Machine-learning estimates, not calculations

## α-SnO, 1NN complex of one S atom in place of a host O atom with the K-on-Sn substitution
estimated HSE06 results
reaction energy gain for K_Sn(-1) + S_O(0) → K_Sn–S_O(-1): -0.06 eV

## β-Si3N4, extra, interstitial O atom beside Sr at a Si site
ML-predicted HSE06 results
neutral binding energy: 1.76 eV

## β-Ga2O3, complex of a single C atom replacing O and W on the Ga sublattice at nearest-neighbour separation
ML-HSE06 results
equilibrium binding energy at mid-gap: 0.01 eV

## 4H-silicon carbide, pair made of a Fe interstitial and vanadium replacing Si
ML-HSE06 results
binding energy (positive if they attract) (between neutral defects): 1.54 eV

## h-BN, As on N's site next to Mo on B's site
ML-estimated HSE06 results
binding energy of the 0 complex: 1.36 eV

## silicon, nearest-neighbor pair of interstitial Ni and a missing Si atom
ML-estimated HSE06 results
pair binding energy at total charge 0: 1.33 eV

## Hf0.5Zr0.5O2 in hafnia's polar orthorhombic form, with Hf and Zr in alternate (001) planes, substitutional Fe on the Hf sublattice next to Si on the Hf site
estimated HSE06 results
binding energy for Fe_Hf(0) + Si_Hf(0) → Fe_Hf–Si_Hf(0): 0.41 eV

## Si2N2O in Cmc21, Ge on Si's site next to P on Si's site
ML-estimated HSE06 results
binding energy of the complex formed via Ge_Si(0) + P_Si(-1) → Ge_Si–P_Si(-1): 0.8 eV

## wurtzite AlN, Mn-on-Al substitution and one S atom in place of a host N atom on neighbouring sites
ML-predicted HSE06 results
association energy for Mn_Al(-1) + S_N(0) → Mn_Al–S_N(-1): 0.92 eV

## alpha-Al2O3 in R-3c, V_O-C_i complex
ML-HSE06 results
binding energy for v_O(0) + C_i(-2) → v_O–C_i(-2): 1.6 eV

## quartz-type GeO2, S substituting for O beside substitutional Lu on the Ge sublattice
ML-estimated HSE06 results
pair binding energy (Lu_Ge(-1) + S_O(0) → Lu_Ge–S_O(-1)): 0.19 eV

## zinc-blende SiGe in F-43m, H interstitial immediately neighbouring one Au atom in place of a host Ge atom, an ordered alloy
ML-HSE06 results
binding energy for Au_Ge(-1) + H_i(+1) → Au_Ge–H_i(0): 1.07 eV

## zinc-blende ZnS in F-43m, W substituting for Zn paired with a Fe_i interstitial
ML-estimated HSE06 results
binding energy of the pair in charge state +1: 0.61 eV

## wurtzite GaN, nearest-neighbor pair of substitutional hafnium on the gallium sublattice and carbon at a gallium site
ML-predicted HSE06 results
charge-neutral pair binding energy: 0.73 eV

## monoclinic ZrO2, substitutional Ta on the Zr site and Nb at a site normally held by Zr side by side
ML-HSE06 results
equilibrium binding energy at the host's own trapped hole's level: -0.1 eV

## 2H-MoS2, Re on Mo's site next to interstitial K
ML-estimated HSE06 results
pair binding energy at total charge 0: -0.04 eV

## monoclinic HfO2 in P21/c, P replacing an O atom beside C in place of one Hf atom
ML-estimated HSE06 results
binding energy (positive if they attract) (C_Hf(0) + P_O(-1) → C_Hf–P_O(-1)): 2.68 eV

## α-quartz SiO2, S on O's site next to interstitial N
ML-estimated HSE06 results
binding energy (attraction positive) for S_O(0) + N_i(0) → S_O–N_i(0): 0.66 eV

## magnesium monoxide in Fm-3m, No. 225, interstitial vanadium complexed with arsenic at the magnesium position
ML-predicted HSE results
pairing energy for As_Mg^3+ + vanadium_i^3+ -> (As_Mg-vanadium_i)^6+ (> 0 is attractive): -2.6 eV

## germanium, In_Ge-Fe_i pair
ML-HSE06 results
binding energy (positive if they attract) (between neutral defects): 0.93 eV

## bixbyite In2O3, nearest-neighbour configuration of Ca substituting for In and substitutional Ca on the In site
ML-predicted HSE06 results
binding energy (Fermi level at the host's own trapped hole's level): 0.96 eV

## crystalline InGaZnO4, with Ga and Zn ordered in rows, Sc_Ga substitution paired with tantalum in place of one indium atom
ML-estimated HSE06 results
energy lowering upon pairing, Sc_Ga(0) + Ta_In(+2) → Sc_Ga–Ta_In(+2): 0.13 eV

## anatase TiO2 in I41/amd, Co_i-F_i complex
ML-estimated HSE06 results
energy released by the reaction Co_i(+3) + F_i(0) → Co_i–F_i(+3): 0.15 eV

## cubic Y2O3 in Ia-3, Fe on Y's site next to N on O's site
ML-estimated HSE06 results
complex binding energy, Fe_Y(0) + N_O(0) → Fe_Y–N_O(0): 0.93 eV